| formula | space group | theory | electron work function [eV] |
|---|---|---|---|
| cubic Ta4Si3(1 0 0) surface | I-43d, cubic | ML-r2SCAN | 4.30 |